Machine-learning estimates, not calculations

TiAl(101)/C49-type TiSi2(010)
functional: ML-predicted r²SCAN+rVV10
remark: this method has passed no lab check, and failed one on pairs that react
work of separation W_sep: 3.7 J/m2

cubic NbC(100) deposited on orthorhombic BiCuS2(001)
functional: ML-predicted r²SCAN+rVV10
remark: this method failed a lab check: work of separation
work of separation W_sep: 1.2 J/m2

Ir(001)/KCl(001)
functional: ML-predicted r²SCAN+rVV10
remark: this method failed a lab check: a work of adhesion's change between two substrates
work of separation W_sep: 0.5 J/m2

orthorhombic PtO2(100) deposited on cubic BN(110)
functional: ML-predicted r²SCAN+rVV10
work of separation W_sep: 1.4 J/m2